Values estimated by a neural network for possibly hypothetical materials

When V_{S}⁰ in Be6In2Ag2Se5S5 (No. 1) (S-rich growth conditions) is calculated with ML-r2SCAN meta-GGA, the defect formation enthalpy ΔHf is 2.56 eV.